# Properties predicted by machine learning for known or invented materials (not simulated directly)

amorphous Si52In39Ti9 oxide
functional: an ML model of a learned potential
specific mass: 3.4 g/cm³

non-crystalline Mg0.38Al0.32Si0.3O1.46
functional: an ML model of a learned potential
specific mass: 2.7 g/cm³